# Machine-learning estimates for real and hypothetical materials (not first-principles results)

crystal, symmetry, functional, estimated energy gap [eV]
Li2InAlSe4, I-4, ML-hybrid DFT (HSE06), 3.2
C7H11NS5, P-1, ML-hybrid DFT (HSE06), 2.7
Sr9La6Ti8N19, C2/m, ML-hybrid DFT (HSE06), 0.0
SrMg8Zn15S24, P1, ML-hybrid DFT (HSE06), 3.6
Cu4HfTi3O12, P4/mnc, ML-hybrid DFT (HSE06), 3.0
ordered Hf0.9375Zr0.0625O2, P1, ML-hybrid DFT (HSE06), 5.9
molybdenum(VI) dichloride dioxide (MoO2Cl2), Cc, ML-GW (G0W0 from r²SCAN), 4.1
Y4AlTe3, Cmc21, ML-hybrid DFT (HSE06), 0.0
CaTeO4, P2/c, ML-DD-r²SCANH with spin-orbit coupling, 5.3
Tl3KMn2Br8, P6_3/m, ML-hybrid DFT (HSE06), 3.8
KNaAmTaO5, P4/nmm, ML-hybrid DFT (HSE06), 3.3
Ni3H24C30N4Cl6O2, P-1, ML-hybrid DFT (HSE06), 3.0
Fr4Cs2K3Cr3H12Cl6, P-1, ML-hybrid DFT (HSE06), 4.2
CoB24Si23O72, P312, ML-hybrid DFT (HSE06), 4.2
KLa2AgO4, P2_1, ML-hybrid DFT (HSE06), 3.8
Rb3Ca2H4F3, Immm, ML-hybrid DFT (HSE06), 4.9